| crystal | space group | system | method | remark | result |
|---|---|---|---|---|---|
| Dy2 Fe12 P7 | P-6 | - | ML-DFT (r2SCAN) | - | ωp 1.04 eV |
| ordered In₀.₈₇₅Al₀.₁₂₅P | F-43m | vanadium incorporated on the aluminum sublattice | ML-r2SCAN+rVV10 with HSE06 band edges | further charges may be stable | (+1/0) CTL above the VBM 0.07 eV |
| Bi4 Ir8 Li4 Sc3 Sn6 W3 Zr7 | Cm | - | ML-DFT (r2SCAN) | - | electronic dielectric constant 19.2 |
| ordered Ce₄In₀.₅Ga₀.₅S₃ | Pm-3m | - | ML-DFT (r2SCAN) | - | electrical resistivity at 300 K 52 uOhm cm |
| a-Sn₁₉.₈W₆.₇Ga₅.₄O₆₈ | - | - | ML-r2SCAN with HSE06's shift | a learned potential made the glass; this method failed a lab check | estimated band gap energy by the Tauc method 3.40 eV |
| Dy6InSe2S3 | C2/m | (001) surface | ML-r2SCAN+rVV10 | - | workfunction 3.54 eV |
| O7 V2 Y2 | P2 | - | ML-r2SCAN+U | without LO-TO splitting | ω_max(Γ) 772 cm-1 |
| ordered AlSbTe₂.₆₂₅S₀.₃₇₅ | P2/m | interstitial tellurium (Teᵢ) diffusion, path: the easiest | ML-HSE06 on a learned potential's paths | - | Em 0.48 eV |
| Gd1 Ho3 N2 Se3 | Cmm2 | - | ML-DFT (r2SCAN) | - | effective mass of holes 0.64 m₀ |
| Ag3 Cu1 In4 Te8 | P-4 | T/K = 300 | ML-r2SCAN+rVV10 | - | lattice thermal conductivity without isotope scattering 1.74 W/(m K) |
| Sc | Im-3m | dilute Y solute | ML-DFT (r2SCAN) | - | enthalpy of solution from the pure element 0.57 eV |
| Mg2In2Co3Ir6W | R3m | (11-20) surface | ML-DFT (r2SCAN) | - | workfunction 4.60 eV |
| (100)-oriented Ir1 Rh4 Sc1 surface | Cmmm | - | ML-DFT (r2SCAN) | - | workfunction 4.63 eV |
| (104)-oriented Bi1 K1 Sn1 surface | Amm2 | - | ML-DFT (r2SCAN) | - | VBM depth below vacuum 3.42 eV |
| Cu1 Pb4 Zr4 | C2/m | - | ML-DFT (r2SCAN) | - | estimated energy band gap 0.00 eV |
| Ti8W17Al7 | Fm-3m | (331) surface | ML-RPBE | - | RPBE adsorption energy of C 0.49 eV |
| Si10H7Li3I2N2O | C2/m | - | ML-r2SCAN+rVV10 | - | effective mass of holes 1.66 m₀ |
| C1 Fe1 Ge1 Mn1 Y1 | C2/m | - | ML-DFT (r2SCAN) | - | estimated energy band gap 0.00 eV |
| interface between Re(0001) and rock salt-structured KCl(001) | - | - | ML-r2SCAN+rVV10 | this method failed a lab check | interfacial cleavage energy 0.43 J m⁻² |
| Ac2 O2 Te1 | I4/mmm | pair of Te_Ac and Ac_Te antisite defects, charge: 0 | ML-DFT (r2SCAN) | - | ΔE for site exchange of a nearby atom pair 10.40 eV |
| CsS(010) with a CdF₂(111) overlayer | - | - | ML-r2SCAN+rVV10 with HSE06 band edges | - | band offset VBM(film) − VBM(substrate) -4.43 eV |
| cobalt-iron-boron metallic glass (41 at.% Co, 37 at.% Fe and 22 at.% B) | - | - | ML-DFT (r2SCAN) | a learned potential made the glass | gravimetric density 7.83 g/cm^3 |
| (110)-oriented Cu2 Gd1 O4 surface | C2/c | from the bulk band edges | ML-hybrid DFT (HSE06) | - | VBM depth below vacuum 6.28 eV |
| (10-10)-oriented Ag10 Te1 surface | P-3 | - | ML-DFT-PBEsol | - | surface energy σ 0.86 J m⁻² |